Estimated by a model fitted to DFT

## hexagonal Nb<sub>3</sub>Te<sub>4</sub>(10-10)/scheelite CaWO<sub>4</sub>(001) interface
surrogate r²SCAN+rVV10 results
remark: this method failed a lab check: work of separation
interface separation energy: 0.84 J m-2

## Fd-3m LuIr2(100) on R-3c LaCuO3(10-14)
surrogate r²SCAN+rVV10 results
interface separation energy: 3.78 J m-2

## orthorhombic PbZrO<sub>3</sub>(001)/tetragonal Ba<sub>2</sub>PbO<sub>4</sub>(001) interface
surrogate r²SCAN+rVV10 results
interface separation energy: 2.68 J m-2

## tetragonal TaP(001)/rhombohedral PdCoO<sub>2</sub>(01-15) interface
surrogate r²SCAN+rVV10 results
interface separation energy: 4.19 J m-2

## cubic FeCo(110)/orthorhombic PdGe(111) interface
surrogate r²SCAN+rVV10 results
interface separation energy: 3.45 J m-2

## P63/mmc NiSb(10-11) on Pca21 PtGeSe(010)
surrogate r²SCAN+rVV10 results
remark: this method failed a lab check: work of separation
interface separation energy: 1.45 J m-2

## orthorhombic NiGe(001)/orthorhombic BaZnF<sub>4</sub>(010) interface
surrogate r²SCAN+rVV10 results
remark: this method failed a lab check: work of separation
interface separation energy: 0.38 J m-2

## tetragonal TiGa<sub>3</sub>(001)/cubic Laves phase YNi<sub>2</sub>(100) interface
surrogate r²SCAN+rVV10 results
interface separation energy: 3.13 J m-2

## hexagonal Mg(0001)/tetragonal RbN<sub>3</sub>(100) interface
surrogate r²SCAN+rVV10 results
remark: this method failed a lab check: work of separation
interface separation energy: 0.44 J m-2

## orthorhombic CrB(010)/cubic PtP<sub>2</sub>(100) interface
surrogate r²SCAN+rVV10 results
remark: this method failed a lab check: work of separation
interface separation energy: 3.67 J m-2

## Fm-3m TbAs(100) on I-4 ZnIn2Te4(100)
surrogate r²SCAN+rVV10 results
remark: this method failed a lab check: work of separation
interface separation energy: 0.32 J m-2

## P63/mmc Ti3AlC2(0001) on P21/c MoO2(10-1)
surrogate r²SCAN+rVV10 results
interface separation energy: 4.42 J m-2

## Pm-3m VIr3(110) on C2/m AlNbO4(20-1)
surrogate r²SCAN+rVV10 results
remark: this method failed a lab check: work of separation
interface separation energy: 1.06 J m-2

## orthorhombic Y<sub>3</sub>Ge<sub>5</sub>(010)/cubic RbI(110) interface
surrogate r²SCAN+rVV10 results
remark: this method failed a lab check: work of separation
interface separation energy: 0.43 J m-2

## hexagonal Zn(0001)/cubic BaZrO<sub>3</sub>(100) interface
surrogate r²SCAN+rVV10 results
remark: this method failed a lab check: work of separation
interface separation energy: 0.82 J m-2

## cubic AlAs(100)/tetragonal BaWO<sub>4</sub>(001) interface
surrogate r²SCAN+rVV10 results
interface separation energy: 1.24 J m-2

## orthorhombic Ag<sub>3</sub>Sn(001)/monoclinic In<sub>2</sub>Ge<sub>2</sub>O<sub>7</sub>(111) interface
surrogate r²SCAN+rVV10 results
remark: this method failed a lab check: work of separation
interface separation energy: 1.01 J m-2

## fluorite-type PtIn<sub>2</sub>(111)/cubic SrHg(110) interface
surrogate r²SCAN+rVV10 results
interface separation energy: 1.54 J m-2

## Pnma YCrO3(001) on P21/c LaTaO4(001)
surrogate r²SCAN+rVV10 results
interface separation energy: 1.97 J m-2

## D88 Ti<sub>5</sub>Si<sub>3</sub>(10-10)/orthorhombic Sb<sub>2</sub>S<sub>3</sub>(101) interface
surrogate r²SCAN+rVV10 results
remark: this method failed a lab check: work of separation
interface separation energy: 3.11 J m-2

## Cmcm YGe3(010) on P-3m1 SiTe2(10-10)
surrogate r²SCAN+rVV10 results
interface separation energy: 2.01 J m-2

## P63/mmc Ti3AlC2(0001) on Cmcm ScSi(001)
surrogate r²SCAN+rVV10 results
interface separation energy: 3.13 J m-2

## cubic Cu<sub>3</sub>Au(100)/β-Mo<sub>2</sub>N(001) interface
surrogate r²SCAN+rVV10 results
interface separation energy: 3.1 J m-2

## cubic ScPtSb(100)/zinc-blende ZnTe(110) interface
surrogate r²SCAN+rVV10 results
interface separation energy: 0.79 J m-2